Sr7Al7FeAg7F45 [P-1] / ML-r²SCAN+U shifted to the HSE06 gap / refractive index at 589 nm (along c): 1.53
Ir3P [Imm2] / ML-r2SCAN / interband ε2 (0.75 eV): 43.6